Sr2MoRe2O12 in C2/c by ML-r2SCAN -> estimated E$_g$ 3.75 eV
BeTi in contact with a-Al$_2$O$_3$ by ML-r2SCAN (remark: a learned potential made the glass; this method failed a lab check) -> metal gate effective work function 3.71 eV
a-SiAlBaON (18.7 at.% Si, 17.4 at.% Al, 8.5 at.% Ba, 22.8 at.% O and 32.7 at.% N) by ML-r²SCAN+rVV10 (remark: a learned potential made the glass) -> modulus of elasticity in tension 124 GPa
In$_5$Ga$_2$Sn$_2$ in C2/m by ML-r2SCAN -> ħω_p 6.06 eV
Li$_2$V$_3$Si$_3$O$_{10}$(22$\bar{1}$) slab in C2/c, from the bulk band edges by ML-r2SCAN -> ionization potential 3.80 eV
Fm-3m KCl(100) on P42/nmc HgI2(001) by ML-r²SCAN+rVV10 with HSE06 band edges -> valence band offset (film relative to the substrate) -1.08 eV
La$_4$N$_2$O$_3$ in P2$_1$/c by ML-r²SCAN and r²SCAN+rVV10 -> ε$_s$ 30.0
Ge (100) covered by CaSn$_3$ by ML-r²SCAN with HSE06 band edges (remark: this method failed a lab check) -> Schottky barrier height for electrons 0.34 eV